Estimated by a model fitted to DFT

The complex formed by a Li dopant on a Zn site and an As dopant on an O site in ZnO was studied in estimated HSE06 (remark: shallow levels aren't counted), where its transition level above valence band (+1/0) equals 1.05 eV. Within ML-HSE06, Re migration by the interstitial mechanism in Si [Fd-3m] (diamond-cubic, charge -1) is found to have a migration barrier of 1.59 eV. Within surrogate HSE06, O on C's site next to Se on Si's site in 4H-SiC [P63mc] is found to have a binding energy (positive if they attract) (O_C(+1) + Se_Si(0) → O_C–Se_Si(+1)) of 2.37 eV. The complex formed by an interstitial C atom and a Si dopant on a Ga site in β-Ga2O3 was studied in ML-predicted HSE06, where its binding energy (positive if they attract) (between neutral defects) equals 0.16 eV. Within estimated HSE06, Nb on Ga's site next to S on O's site in InGaZnO4 [P2/m] (an ordered alloy) (remark: shallow levels aren't counted) is found to have a transition level above valence band (+6/+4) of 0.15 eV. Within surrogate HSE06, the complex formed by a Sb dopant on a La site and a Ge dopant on a La site in A-type La2O3 is found to have a binding energy (positive if they attract) (between neutral defects) of 0.45 eV. Within surrogate HSE06, interstitial Li next to interstitial Mn in C [Fd-3m] is found to have a binding energy (positive if they attract) (Li_i(+1) + Mn_i(+2) → Li_i–Mn_i(+3)) of -1 eV. Diffusion of Si-site Ta via Si vacancies in C54 TiSi2 [Fddd, #70] was studied in ML-r2SCAN, where its migration barrier equals 1.63 eV. Within ML-HSE06, the complex formed by an interstitial vanadium atom and an interstitial F atom in zinc-blende SiGe (an ordered alloy) (remark: shallow levels aren't counted) is found to have a transition level below conduction band (+1/0) of 0.54 eV. O on N's site next to interstitial Mn in beta-Si3N4 [P63/m] was studied in estimated HSE06, where its binding energy (positive if they attract) (Fermi level at the conduction band's bottom) equals 0.74 eV. Within ML-predicted HSE06, the complex formed by a Zr vacancy defect and a K dopant on a Hf site in HfZrO4 [Pc, #7] (an ordered alloy) is found to have a binding energy (positive if they attract) (K_Hf(-1) + v_Zr(-1) → K_Hf–v_Zr(-2)) of 2.03 eV. The complex formed by a W vacancy defect and an Ag dopant on a W site in 2H-WSe2 was studied in surrogate HSE06, where its binding energy (positive if they attract) (between neutral defects) equals 1.75 eV. Fe migration by the vacancy mechanism in In2O3 [Ia-3] (bixbyite, on In's site, paired with a vacancy of In, charge -2) was studied in ML-estimated r2SCAN, where its migration barrier equals 2.31 eV. Within estimated r2SCAN, Fe interstitial migration in rhombohedral YOF [R-3m, #166] (charge state +3) is found to have a migration barrier of 2.24 eV. Se on O's site next to a vacancy of O in monoclinic HfO2 [P21/c] was studied in estimated HSE06, where its binding energy (positive if they attract) (Se_O(+6) + v_O(+2) → Se_O–v_O(+8)) equals -1.77 eV. Within ML-predicted HSE06, the complex formed by a Si dopant on a N site and a Cl dopant on a N site in GaN (remark: shallow levels aren't counted) is found to have a transition level above valence band (+2/+1) of 0.71 eV. Within ML-estimated HSE06, Br migration by the interstitial mechanism in YF3 [Pnma] (orthorhombic, charge -1) is found to have a migration barrier of 0.78 eV. Within ML-predicted HSE06, F on S's site next to Hf on Mo's site in 2H-MoS2 [P63/mmc] (remark: shallow levels aren't counted) is found to have a transition level above valence band (-1/-2) of 1.39 eV. Cd on Al's site next to interstitial Li in alpha-Al2O3 [R-3c] was studied in estimated HSE06 (remark: shallow levels aren't counted), where its transition level above valence band (+1/0) equals 0.64 eV. The complex formed by an interstitial Mn atom and a Si dopant on a Zr site in monoclinic ZrO2 [P21/c, #14] was studied in ML-HSE06, where its binding energy (positive if they attract) (Fermi level at mid-gap) equals 1.27 eV. Within ML-r2SCAN, diffusion of Ca-site Y via Ca vacancies in fluorite-type CaF2 [Fm-3m, #225] (charge state -1) is found to have a migration barrier of 2.77 eV. Within ML-HSE06, the complex formed by an interstitial H atom and a Cl dopant on a Te site in ZnTe is found to have a binding energy (positive if they attract) (between neutral defects) of 3.3 eV. Within ML-predicted HSE06, the complex formed by an interstitial K atom and a Si vacancy defect in alpha-quartz SiO2 [P3221, #154] (remark: shallow levels aren't counted) is found to have a transition level above valence band (+1/0) of 2.05 eV. Sr on La's site next to interstitial Na in rhombohedral LaAlO3 [R-3c] was studied in ML-estimated HSE06 (remark: shallow levels aren't counted), where its transition level above valence band (+2/+1) equals 0.01 eV. Within surrogate HSE06, the complex formed by an interstitial F atom and a N dopant on an O site in MgO is found to have a binding energy (positive if they attract) (between neutral defects) of 1.64 eV. Ba on Al's site next to Ge on Al's site in wurtzite AlN [P63mc] was studied in ML-predicted HSE06, where its binding energy (positive if they attract) (Ba_Al(-1) + Ge_Al(-1) → Ba_Al–Ge_Al(-2)) equals 0.06 eV. Mo interstitial migration in zinc-blende BAs [F-43m, #216] (charge state 0) was studied in estimated HSE06, where its migration barrier equals 2.64 eV. The complex formed by an interstitial F atom and a Ta dopant on a Sc site in cubic Sc2O3 was studied in ML-estimated HSE06, where its binding energy (positive if they attract) (Ta_Sc(+1) + F_i(-1) → Ta_Sc–F_i(0)) equals 0.5 eV. Diffusion of Ge-site Na via Ge vacancies in Ge (charge state -2) was studied in ML-HSE06, where its migration barrier equals 1.9 eV. Diffusion of Pt-site Co via Pt vacancies in Pt was studied in surrogate r2SCAN, where its migration barrier equals 1.27 eV. Within surrogate HSE06, C on B's site next to Ta on B's site in h-BN [P63/mmc] (remark: shallow levels aren't counted) is found to have a transition level above valence band (+3/+2) of 1.19 eV. Within estimated HSE06, Re on Be's site next to interstitial F in wurtzite BeO [P63mc] is found to have a binding energy (positive if they attract) (Re_Be(+2) + F_i(-1) → Re_Be–F_i(+1)) of 2.27 eV.